# Approximate values from a learned model for possibly hypothetical materials

We ran ML-DFT (r2SCAN) on Zn and Sn on each other's sites in ZnSnN2 (Pna21) (charge: 0) and found that its site-exchange energy for two neighboring atoms is 1.1 eV.

We ran ML-DFT (r2SCAN) on paired P-on-Zn and Zn-on-P antisites in Zn2P2O7 (C2/c, no. 15) (charge: 0) and found that its site-exchange energy for two neighboring atoms is 4.3 eV.

When paired Li-on-La and La-on-Li antisites in Li8La3 (R-3m, no. 166) (charge: 0) is calculated with ML-DFT (r2SCAN), the site-exchange energy for two neighboring atoms is 0.3 eV.

When Ni and Zr on each other's sites in Zr4Ni2O (Fd-3m) (charge: 0) is calculated with ML-DFT (r2SCAN), the site-exchange energy for two neighboring atoms is 2.3 eV.

We ran ML-DFT (r2SCAN) on paired Pd-on-Sn and Sn-on-Pd antisites in SnPd (Pmma, no. 51) (charge: 0) and found that its site-exchange energy for two neighboring atoms is 2.0 eV.

We ran ML-DFT (r2SCAN) on paired Ru-on-Cr and Cr-on-Ru antisites in CrRuSi (Ima2, no. 46) (charge: 0) and found that its site-exchange energy for two neighboring atoms is 0.7 eV.

We ran ML-DFT (r2SCAN) on paired Cd-on-O and O-on-Cd antisites in Sr6CdAsCl3O7 (Cc, no. 9) (charge: 0) and found that its site-exchange energy for two neighboring atoms is 4.9 eV.

We ran ML-DFT (r2SCAN) on paired In-on-Si and Si-on-In antisites in In12SiO20 (I23, no. 197) (charge: 0) and found that its site-exchange energy for two neighboring atoms is 2.0 eV.

When Nb and Ni on each other's sites in Nb2V2GaFe7Ni12 (I-4m2) (charge: 0) is calculated with ML-DFT (r2SCAN), the site-exchange energy for two neighboring atoms is 0.9 eV.

When paired Au-on-Ag and Ag-on-Au antisites in Ag3AuO2 (R-3m, no. 166) (charge: 0) is calculated with ML-DFT (r2SCAN), the site-exchange energy for two neighboring atoms is 0.7 eV.

When Ba and Sr on each other's sites in BaSr4Ca11O16 (I4/mmm) (charge: 0) is calculated with ML-DFT (r2SCAN), the site-exchange energy for two neighboring atoms is -0.2 eV.

We ran ML-DFT (r2SCAN) on Pd and Se on each other's sites in Pd7Se2 (P21/c) (charge: 0) and found that its site-exchange energy for two neighboring atoms is 1.5 eV.

When Cu and Au on each other's sites in CaCuAu (P-62m) (charge: 0) is calculated with ML-DFT (r2SCAN), the site-exchange energy for two neighboring atoms is 0.2 eV.

We ran ML-DFT (r2SCAN) on paired B-on-C and C-on-B antisites in ScB3C3 (P-62m, no. 189) (charge: 0) and found that its site-exchange energy for two neighboring atoms is 1.8 eV.

We ran ML-r2SCAN+U on paired Co-on-Hf and Hf-on-Co antisites in CoHfF6 (R-3, no. 148) (charge: 0) and found that its site-exchange energy for two neighboring atoms is 2.5 eV.

When paired Ir-on-Ge and Ge-on-Ir antisites in U4Ir7Ge6 (Im-3m, no. 229) (charge: 0) is calculated with ML-DFT (r2SCAN), the site-exchange energy for two neighboring atoms is 2.0 eV.

When paired Al-on-Sb and Sb-on-Al antisites in AlSbO4 (P2/c, no. 13) (charge: 0) is calculated with ML-DFT (r2SCAN), the site-exchange energy for two neighboring atoms is 1.5 eV.

When paired Al-on-Ti and Ti-on-Al antisites in Al2TiTe5 (P-1, no. 2) (charge: 0) is calculated with ML-r2SCAN+rVV10, the site-exchange energy for two neighboring atoms is 0.8 eV.

We ran ML-r2SCAN+rVV10 on paired As-on-Sb and Sb-on-As antisites in Ga4SbAs3 (P-43m, no. 215) (charge: 0) and found that its site-exchange energy for two neighboring atoms is -0.2 eV.

We ran ML-DFT (r2SCAN) on paired Bi-on-Y and Y-on-Bi antisites in YBiS4 (C2/c, no. 15) (charge: 0) and found that its site-exchange energy for two neighboring atoms is 0.5 eV.

When paired Mo-on-Sr and Sr-on-Mo antisites in Sr2Mo3Si4 (P21/c, no. 14) (charge: 0) is calculated with ML-DFT (r2SCAN), the site-exchange energy for two neighboring atoms is 3.5 eV.

We ran ML-DFT (r2SCAN) on Zn and Al on each other's sites in NbZnAl2 (P4/mmm) (charge: 0) and found that its site-exchange energy for two neighboring atoms is 0.3 eV.

When paired P-on-Pt and Pt-on-P antisites in Ta7P8Pt6W (P6/mmm, no. 191) (charge: 0) is calculated with ML-DFT (r2SCAN), the site-exchange energy for two neighboring atoms is 1.8 eV.

We ran ML-DFT (r2SCAN) on paired Cu-on-Sn and Sn-on-Cu antisites in SnCu3 (P-4m2, no. 115) (charge: 0) and found that its site-exchange energy for two neighboring atoms is 1.1 eV.

We ran ML-r2SCAN+rVV10 on paired H-on-Cl and Cl-on-H antisites in C6H18Cl2N2O4 (P1, no. 1) (charge: 0) and found that its site-exchange energy for two neighboring atoms is 2.1 eV.

We ran ML-r2SCAN+rVV10 on paired As-on-Ge and Ge-on-As antisites in La4GeAs2Se (P2/m, no. 10) (charge: 0) and found that its site-exchange energy for two neighboring atoms is -0.1 eV.

When paired Nb-on-Ru and Ru-on-Nb antisites in NbRuB (Pmma, no. 51) (charge: 0) is calculated with ML-DFT (r2SCAN), the site-exchange energy for two neighboring atoms is 1.5 eV.

When paired B-on-Ni and Ni-on-B antisites in Ca3Ni4B4C3 (I4/mmm, no. 139) (charge: 0) is calculated with ML-DFT (r2SCAN), the site-exchange energy for two neighboring atoms is 2.5 eV.

When paired Ge-on-Ni and Ni-on-Ge antisites in NiGe2 (Cmcm, no. 63) (charge: 0) is calculated with ML-DFT (r2SCAN), the site-exchange energy for two neighboring atoms is 1.7 eV.

When paired Co-on-Fe and Fe-on-Co antisites in Fe2CoIn (F-43m, no. 216) (charge: 0) is calculated with ML-DFT (r2SCAN), the site-exchange energy for two neighboring atoms is -0.2 eV.

When paired Nb-on-V and V-on-Nb antisites in V3NbSb4 (Pm-3m, no. 221) (charge: 0) is calculated with ML-DFT (r2SCAN), the site-exchange energy for two neighboring atoms is 0.3 eV.

When paired Fe-on-O and O-on-Fe antisites in Fe12O13 (P1, no. 1) (charge: 0) is calculated with ML-r2SCAN+U, the site-exchange energy for two neighboring atoms is 5.1 eV.